Output of a DFT surrogate (not first-principles results).

## C3H6AuIN2Ga (space group P21/c, no. 14)
ML-r²SCAN+rVV10 results
hole mass: 2.06 m_0

## Y7GaSi7Ge8Ir2 (space group P63mc, no. 186)
ML-r²SCAN, quasi-harmonic to first order results
mean linear thermal expansion coefficient at 300 K from r2SCAN: 10.4 ppm/°C